Estimates for ideal, clean interfaces

compound, theory, remark, work of separation [J m-2]
film of Hf3Te2(001) on indium antimonide (110), ML-predicted r2SCAN+rVV10, this method failed a lab check: work of separation, 0.25
film of hafnium diboride (0001) on hafnium(0001), ML-predicted r2SCAN+rVV10, -, 8.15
film of Mg3NF3(100) on barium zincate (01-12), ML-predicted r2SCAN+rVV10, -, 1.24
film of Pd3Te2(010) on platinum diphosphide (110), ML-predicted r2SCAN+rVV10, this method failed a lab check: work of separation, 2.08
Pbam Ru5Si3(010) on P4/nmm LaSF(001), ML-predicted r2SCAN+rVV10, this method failed a lab check: work of separation, 1.66
film of palladium monosilicide (101) on hexagonal cobalt(0001), ML-predicted r2SCAN+rVV10, -, 3.47
P4/mbm Ta3B2(110) on Fm-3m Na2S(110), ML-predicted r2SCAN+rVV10, this method failed a lab check: work of separation, 1.46
Fm-3m Cs2GeF6(110) on R-3 Ba2BiSbO6(01-12), ML-predicted r2SCAN+rVV10, -, 0.47
film of Ni5Ge3(100) on tin dioxide (110), ML-predicted r2SCAN+rVV10, this method failed a lab check: work of separation, 2.05
film of Nb21S8(100) on tantalum diarsenide (20-1), ML-predicted r2SCAN+rVV10, -, 2.69
film of lanthanum niobate (22-1) on RbTmO2(10-14), ML-predicted r2SCAN+rVV10, -, 1.12
film of dihafnium silicide (001) on TaRu(101), ML-predicted r2SCAN+rVV10, -, 4.25
film of hafnium(0001) on aluminum antimonide (111)B, ML-predicted r2SCAN+rVV10, this method failed a lab check: work of separation, 2.9
P63/mmc Cr2AlC(10-10) on Fm-3m ThP(100), ML-predicted r2SCAN+rVV10, -, 1.64
I41/amd ScPO4(110) on I4/mcm CsN3(112), ML-predicted r2SCAN+rVV10, -, 0.7
film of TaNi2(110) on tungsten mononitride (0001), ML-predicted r2SCAN+rVV10, -, 5.8
film of titanium(0001) on VRh3(110), ML-predicted r2SCAN+rVV10, -, 5.56
lead(111) bonded to V-terminated SrVO3(001), ML-predicted r2SCAN+rVV10, "this method has passed no lab check, and failed one on pairs that react", 0.66
film of hexagonal molybdenum ditelluride (0001) on gadolinium vanadate (100), ML-predicted r2SCAN+rVV10, -, 0.33
Cmc21 BaZnF4(110) on P42/nmc HfO2(001), ML-predicted r2SCAN+rVV10, -, 1.29
film of bismuth triiodide (01-12) on cesium peroxide (010), ML-predicted r2SCAN+rVV10, -, 0.55
chromium(110) bonded to nickel disilicide (110), ML-predicted r2SCAN+rVV10, "this method has passed no lab check, and failed one on pairs that react", 3.84
film of titanium disilicide (010) (Cmcm) on CuMnAs(001), ML-predicted r2SCAN+rVV10, -, 3.15
Cmcm Hf3AlN(001) on Fm-3m PbTe(100), ML-predicted r2SCAN+rVV10, this method failed a lab check: work of separation, 1.8
film of tungsten carbide (10-11) on Cu3Sn(001), ML-predicted r2SCAN+rVV10, -, 2.88
Fm-3m MgO(100) on P63/mmc K3As(0001), ML-predicted r2SCAN+rVV10, -, 0.25
film of tantalum hemicarbide (0001) on hexagonal boron nitride (0001), ML-predicted r2SCAN+rVV10, this method failed a lab check: work of separation, 0.56
film of AgYTe2(100) on potassium tetrachloroplatinate (001), ML-predicted r2SCAN+rVV10, -, 0.17
film of scandium(III) sulfide (001) on RbNdO2(10-14), ML-predicted r2SCAN+rVV10, -, 0.84
Cmcm ZrSi2(001) on Fm-3m Rh(100), ML-predicted r2SCAN+rVV10, -, 5.14
R-3m CaCN2(11-20) on P-3m1 HfSe2(0001), ML-predicted r2SCAN+rVV10, -, 0.37
P63/m Ti3Se4(10-10) on Pm-3m SmRh(100), ML-predicted r2SCAN+rVV10, -, 2.36